Task: estimate the ML-r2SCAN+rVV10 result for non-crystalline SiO$_{2}$-Bi$_{2}$O$_{3}$-HfO$_{2}$ (22 mol% Bi$_{2}$O$_{3}$ and 8.5 mol% HfO$_{2}$, balance SiO$_{2}$) (remark: a learned potential made the glass).
Answer: Young's modulus 59 GPa

Q: What does ML-r2SCAN+rVV10 give for amorphous Zr54Si46 oxynitride with 47% N (remark: a learned potential made the glass)?
A: The Young's modulus is 143 GPa.